Ti₆VRh₅ in Cmmm, no. 65; ML-r2SCAN meta-GGA; Drude plasma frequency: 3.4 eV
RhTl3 in Pnma, (001) surface; ML-r2SCAN meta-GGA; workfunction: 3.6 eV